## orthorhombic ClCr2IS2 (space group Pmm2, #25)
ML-r2SCAN+rVV10 results
distance to the next valence band of its spin: 0.136 eV

## Ca4In2P2Au5 (space group Cmmm)
ML-r2SCAN results
permittivity at 633 nm (ε1): 3.0

## tetragonal InPd2SbTi2 (space group I-42d, #122)
ML-r2SCAN results
estimated least direct gap: 0.53 eV

## Mo2N(001) [I41/amd]/InAs(110) [F-43m] interface
ML-r2SCAN+rVV10 with HSE06 band edges results
remark: this method failed a lab check
hole barrier: 0.57 eV